# Machine-learning estimates (not calculations)

ML-r2SCAN+rVV10 gives amorphous Y$_{0.61}$Zr$_{0.22}$Hf$_{0.17}$O$_{1.7}$ (remark: a learned potential made the glass) a formation energy of -3.77 eV atom⁻¹.

ML-r2SCAN+rVV10 predicts that amorphous Zr$_{0.6}$Bi$_{0.18}$Y$_{0.11}$Sc$_{0.11}$O$_{1.8}$ (remark: a learned potential made the glass) has a formation energy of -3.33 eV atom⁻¹.

ML-r²SCAN predicts that amorphous Al$_{0.64}$Zr$_{0.36}$ (remark: a learned potential made the glass) has a formation energy of -0.33 eV atom⁻¹.

ML-r²SCAN gives amorphous Fe$_{0.75}$Ni$_{0.14}$Co$_{0.11}$ (remark: a learned potential made the glass) a formation energy of 0.08 eV atom⁻¹.

ML-r²SCAN gives amorphous Co$_{0.57}$Fe$_{0.23}$Nb$_{0.2}$ (remark: a learned potential made the glass) a formation energy of 0.08 eV atom⁻¹.

ML-r2SCAN+rVV10 gives amorphous Al28La28Sn26Ga18 oxide (remark: a learned potential made the glass) a formation energy of -2.75 eV atom⁻¹.

ML-r²SCAN predicts that amorphous Al$_{0.58}$Ta$_{0.25}$Nb$_{0.17}$ (remark: a learned potential made the glass) has a formation energy of -0.11 eV atom⁻¹.

ML-r2SCAN+rVV10 gives amorphous Zr$_{0.59}$As$_{0.24}$Nb$_{0.17}$ (remark: a learned potential made the glass) a formation energy of -0.59 eV atom⁻¹.

ML-r2SCAN+rVV10 predicts that amorphous Si$_{0.46}$Hf$_{0.26}$Sr$_{0.16}$Al$_{0.12}$O$_{1.78}$ (remark: a learned potential made the glass) has a formation energy of -3.28 eV atom⁻¹.

ML-r2SCAN+rVV10 gives amorphous As$_{0.87}$Se$_{0.07}$Te$_{0.04}$Si$_{0.02}$ (remark: a learned potential made the glass) a formation energy of 0.10 eV atom⁻¹.

ML-r2SCAN+rVV10 predicts that amorphous Si$_{0.51}$Ta$_{0.49}$O$_{2.24}$ (remark: a learned potential made the glass) has a formation energy of -2.98 eV atom⁻¹.

ML-r2SCAN+rVV10 predicts that amorphous S$_{0.56}$Te$_{0.32}$Hf$_{0.12}$ (remark: a learned potential made the glass) has a formation energy of -0.29 eV atom⁻¹.